| Formula | Theory | Remark | Schottky barrier height for electrons [eV] |
|---|---|---|---|
| film of TiCu on diamond(110) | ML-r²SCAN with HSE06 band edges | this method failed a lab check | 4.34 |
| film of Ti₃Pt on AlGaSb₂(110) | ML-r²SCAN with HSE06 band edges | this method failed a lab check | 0.37 |
| VAu2 on O-terminated diamond(110) | ML-r²SCAN with HSE06 band edges | this method failed a lab check | 3.40 |
| IrGa on GaN(10-10) | ML-r²SCAN with HSE06 band edges | this method failed a lab check | 1.05 |
| film of Sr on c-BN(110) | ML-r²SCAN with HSE06 band edges | this method failed a lab check | 1.67 |
| film of Ta₅B₆ on GaN(0001) | ML-r²SCAN with HSE06 band edges | this method failed a lab check | 1.22 |
| film of Ti₃Au on 4H-SiC(0001̄) | ML-r²SCAN with HSE06 band edges | this method failed a lab check | 1.04 |
| Pt2Sn3 on Si(110), with segregated C | ML-r²SCAN with HSE06 band edges | this method failed a lab check | 0.70 |
| film of TaNi₂ on ZnO(0001) | ML-r²SCAN with HSE06 band edges | this method failed a lab check | -0.79 |
| film of PdSn on AlN(101̄0) | ML-r²SCAN with HSE06 band edges | this method failed a lab check | 3.02 |
| film of VIr₃ on InGaP₂(001) | ML-r²SCAN with HSE06 band edges | this method failed a lab check | 0.77 |
| film of TaMoN on 3C-SiC(110) | ML-r²SCAN with HSE06 band edges | this method failed a lab check | 0.48 |
| film of IrSn₂ on diamond(110) | ML-r²SCAN with HSE06 band edges | this method failed a lab check | 4.22 |
| film of BeCo on c-BN(001) | ML-r²SCAN with HSE06 band edges | this method failed a lab check | 3.26 |
| AuZn on SiGe(001) | ML-r²SCAN with HSE06 band edges | this method failed a lab check | 0.84 |
| film of Y₂Au on SiGe(110) | ML-r²SCAN with HSE06 band edges | this method failed a lab check | 0.55 |
| film of Er₅Si₃ on SiGe(110) | ML-r²SCAN with HSE06 band edges | this method failed a lab check; 4f levels left out | 0.56 |
| film of Na on AlGaN₂(101̄0) | ML-r²SCAN with HSE06 band edges | this method failed a lab check | 1.78 |
| La5Si3 on GaN(10-10) | ML-r²SCAN with HSE06 band edges | this method failed a lab check | 0.86 |
| film of Ni₂In₃ on In₂AsP(110) | ML-r²SCAN with HSE06 band edges | this method failed a lab check | 0.02 |
| film of ScCo on 4H-SiC(0001) | ML-r²SCAN with HSE06 band edges | this method failed a lab check | 1.26 |
| film of YH₂ on SiGe(110) | ML-r²SCAN with HSE06 band edges | this method failed a lab check | 0.57 |
| film of Pd₂B on InAlP₂(001) | ML-r²SCAN with HSE06 band edges | this method failed a lab check | 1.21 |
| film of Y₅Ge₃ on ZnO(0001) | ML-r²SCAN with HSE06 band edges | this method failed a lab check | -0.48 |
| ErAu on ZnS(001) | ML-r²SCAN with HSE06 band edges | this method failed a lab check; 4f levels left out | 0.70 |
| TaNi2Ga on Si(001), with segregated Ge | ML-r²SCAN with HSE06 band edges | this method failed a lab check | 0.46 |
| film of Pt₃Si on ZnSe(001) | ML-r²SCAN with HSE06 band edges | this method failed a lab check | 1.25 |
| TiNi3 on InGaAs2(001) | ML-r²SCAN with HSE06 band edges | this method failed a lab check | -0.04 |
| film of RhSn on CdSe(101̄0) | ML-r²SCAN with HSE06 band edges | this method failed a lab check | 0.03 |
| film of Rh₂P on c-BN(110) | ML-r²SCAN with HSE06 band edges | this method failed a lab check | 2.95 |
| film of Mg₃La on Ge(100) | ML-r²SCAN with HSE06 band edges | this method failed a lab check | 0.30 |
| film of TaIr on AlN(101̄0) | ML-r²SCAN with HSE06 band edges | this method failed a lab check | 2.78 |